ML-r2SCAN+rVV10 with HSE06 band edges predicts that D03 LaMg3(111)/wurtz-kesterite Ag2ZnSiS4(010) (remark: this method failed a lab check) has a Schottky barrier height for electrons of 0.82 eV. ML-r2SCAN+rVV10 with HSE06 band edges predicts that Pnma NiSi(001) on F-43m TiCoSb(110) (remark: this method failed a lab check) has a Schottky barrier height for electrons of 0.58 eV. ML-r2SCAN+rVV10 with HSE06 band edges predicts that cubic HfRu(110)/cubic BAs(111)B, coincidence cell 2 (remark: this method failed a lab check) has a Schottky barrier height for electrons of 1.23 eV. ML-r2SCAN+rVV10 with HSE06 band edges gives Fm-3m Cu(100) on P63/mmc YCuO2(11-20) (remark: this method failed a lab check) a Schottky barrier height for electrons of 2.00 eV. ML-r2SCAN+rVV10 with HSE06 band edges predicts that hexagonal La(0001)/ε-GaSe(0001) (remark: this method failed a lab check) has a Schottky barrier height for electrons of 1.12 eV. ML-r2SCAN+rVV10 with HSE06 band edges predicts that P63/mmc Co(10-11) on Fd-3m Mg2GeO4(111) (remark: this method failed a lab check) has a Schottky barrier height for electrons of 1.51 eV. ML-r2SCAN+rVV10 with HSE06 band edges gives hexagonal WC(10-10)/cubic CsCl(110) (remark: this method failed a lab check) a Schottky barrier height for electrons of 4.58 eV. ML-r2SCAN+rVV10 with HSE06 band edges predicts that cubic YSe(100)/monoclinic AlNbO4(001) (remark: this method failed a lab check) has a Schottky barrier height for electrons of 0.20 eV. ML-r2SCAN+rVV10 with HSE06 band edges predicts that L12 CuAu3(110)/TiO2(110) (P4_2/mnm) (remark: this method failed a lab check) has a Schottky barrier height for electrons of 0.45 eV. ML-r2SCAN+rVV10 with HSE06 band edges gives cubic Fe(111)/orthorhombic Bi2O2S(021) (remark: this method failed a lab check) a Schottky barrier height for electrons of -0.55 eV. ML-r2SCAN+rVV10 with HSE06 band edges gives rhombohedral Bi4Se3(0001)/cubic Ag3PO4(100) (remark: this method failed a lab check) a Schottky barrier height for electrons of 0.59 eV. ML-r2SCAN+rVV10 with HSE06 band edges gives P63/mmc Nb2GaC(0001) on I-42d AgInS2(110) (remark: this method failed a lab check) a Schottky barrier height for electrons of -0.14 eV. ML-r2SCAN+rVV10 with HSE06 band edges gives orthorhombic W2C(101)/cubic BAs(110) (remark: this method failed a lab check) a Schottky barrier height for electrons of 1.35 eV. ML-r2SCAN+rVV10 with HSE06 band edges predicts that trigonal Ni2In3(0001)/monoclinic Y2Si2O7(110) (remark: this method failed a lab check) has a Schottky barrier height for electrons of 2.28 eV. ML-r2SCAN+rVV10 with HSE06 band edges gives monoclinic NbSb2(001)/cubic InSb(110) (remark: this method failed a lab check) a Schottky barrier height for electrons of -0.07 eV. ML-r2SCAN+rVV10 with HSE06 band edges gives tetragonal BaNb4O6(001)/wurtz-stannite Cu2HgSiS4(110) (remark: this method failed a lab check) a Schottky barrier height for electrons of 0.28 eV.